Approximate values: calculated results with some random noise added.

With approximate r²SCAN, the segregation energy (from the interior of Ge) for substitutional S on the Ge site at the GaAs/Ge(001) interface (1.55×10¹⁴ atoms/cm²) is -0.61 eV.
Checked the approximate HSE06 segregation energy (from the interior of Si) for Se replacing Ge or Si at the interface between Si0.5Ge0.5 and the Si(001) substrate (1.69×10¹⁴ atoms/cm²) (remark: the alloy is an ordered stand-in) and got -0.03 eV.
The short answer is that the approximate r²SCAN segregation energy (from the interior of Si) for S in place of Ge or Si at the interface of Si on Si0.75Ge0.25(001) (0.83×10¹⁴ per cm²) (remark: the alloy is an ordered stand-in) is -0.1 eV.
What does approximate r²SCAN give for the segregation energy (from the interior of Si0.5Ge0.5) of S in place of Ge or Si at the interface of Si0.5Ge0.5 on Si(001) (0.84×10¹⁴ per cm²) (remark: the alloy is an ordered stand-in)? about -0.07 eV.
What does approximate HSE06 give for the segregation energy (from the interior of GaAs) of substitutional Sc on the Al or Ga site at the Al0.5Ga0.5As/GaAs(001) heterointerface (1.56×10¹⁴ atoms/cm²)? -0.07 eV.
Approximate HSE06 segregation energy (from the interior of GaN) for substitutional Be on the Al or Ga site at the Al0.25Ga0.75N/GaN(0001) heterointerface (2.85×10¹⁴ atoms/cm²): about 0.0 eV.
